ML-DFT (r2SCAN) predicts that a Ti3Ru/HfSiO4 stack, interfacial oxygen 4.5 nm⁻² (remark: a learned potential made the glass; this method failed a lab check) has an effective work function of 4.1 eV.